Estimates, from a fitted model

Table. ML-estimated enthalpy of formation [eV/atom].
AlBSc | -0.70
ZrSb | -0.9
Zn3Pt | -0.41
Y2CoO4 | -3.1
As0.05O2Ti0.95 | -3.2
Yb2Mo3O12 | -2.6
MgF3 | -3.0
Mg2C | -0.06
TaAl6 | -0.20
TaGa | -0.29
NaVS3 | -1.0
germanous chloride | -0.9
Ti7Sn | -0.21
Pr2ScN3 | -1.8
Co2GeW | -0.16
PrPt0.84Zn1.16 | -0.8
PrGa3 | -0.61
Rb2BiBr5 | -1.4
Pr2Na3SSb3F22 | -2.9
Cu0.25Ba0.75AsO5.5H4 | -1.5
Rb4MnCl6 | -2.1
Mn2BH12Cl3O8 | -1.4
Te0.67Zr2.33O6 | -3.2
CaTe6O13 | -1.4